Output of a DFT surrogate for known or invented materials (not calculations):

## ZrPt9Sn2 (P4/mmm)
ML-r2SCAN meta-GGA results
reflectance (λ = 633 nm): 58.6 %

## Co2Ir5Nb2V5 (P-62m, no. 189)
ML-r2SCAN meta-GGA results
reflectance (λ = 633 nm): 61.8 %

## Sc2Sn17 (R-3m, no. 166)
ML-r2SCAN meta-GGA results
reflectance (λ = 633 nm): 75.1 %

## InLa12Y3 (P4/mmm, no. 123)
ML-r2SCAN meta-GGA results
reflectance (λ = 633 nm): 69.0 %

## CuGaGeMnZr4 (P-3m1, no. 164)
ML-r2SCAN meta-GGA results
reflectance (λ = 633 nm): 51.7 %

## RuSnTe2Th4 (P2/m, no. 10)
ML-r2SCAN+rVV10 results
reflectance (λ = 633 nm): 40.0 %

## Lu2MnCo2 (Immm)
ML-r2SCAN meta-GGA results
reflectance (λ = 633 nm): 56.6 %

## Co2MnSe (Fm-3m, no. 225)
ML-r2SCAN meta-GGA results
reflectance (λ = 633 nm): 47.9 %

## AgBa3Cu2In3 (P-62m, no. 189)
ML-r2SCAN meta-GGA results
reflectance (λ = 633 nm): 56.9 %

## Ir2SrY3 (Cmcm, no. 63)
ML-r2SCAN meta-GGA results
reflectance (λ = 633 nm): 49.3 %

## AlSc4Ti (F-43m, no. 216)
ML-r2SCAN meta-GGA results
reflectance (λ = 633 nm): 55.4 %

## O6PtRh2Zn (Cmmm, no. 65)
ML-r2SCAN meta-GGA results
reflectance (λ = 633 nm): 22.4 %

## CCo6Sr2 (Fm-3m, no. 225)
ML-r2SCAN meta-GGA results
reflectance (λ = 633 nm): 52.2 %

## Au2Nb2RhSr (Pnma, no. 62)
ML-r2SCAN meta-GGA results
reflectance (λ = 633 nm): 52.3 %

## NPo3Sn2Y6 (C2/m, no. 12)
ML-r2SCAN meta-GGA results
reflectance (λ = 633 nm): 37.6 %

## Ge2NiY (P21/m, no. 11)
ML-r2SCAN meta-GGA results
reflectance (λ = 633 nm): 48.8 %

## Ba2BiGe3Pd4 (P-4m2, no. 115)
ML-r2SCAN meta-GGA results
reflectance (λ = 633 nm): 64.3 %

## IrRhZn6 (Pm-3m, no. 221)
ML-r2SCAN meta-GGA results
reflectance (λ = 633 nm): 58.8 %

## K4Sr2HoZn6Ni3 (P4/nmm)
ML-r2SCAN meta-GGA results
reflectance (λ = 633 nm): 53.3 %

## Y2CoN3 (Immm)
ML-r2SCAN meta-GGA results
reflectance (λ = 633 nm): 29.9 %

## AlC4Y5 (I4/m, no. 87)
ML-r2SCAN+rVV10 results
reflectance (λ = 633 nm): 39.6 %

## Co4Ho7PtSn12 (P4/m, no. 83)
ML-r2SCAN meta-GGA results
reflectance (λ = 633 nm): 51.2 %

## YMg2CAg (P4/mmm)
ML-r2SCAN meta-GGA results
reflectance (λ = 633 nm): 41.3 %

## CaSc2Se3 (Immm, no. 71)
ML-r2SCAN+rVV10 results
reflectance (λ = 633 nm): 24.7 %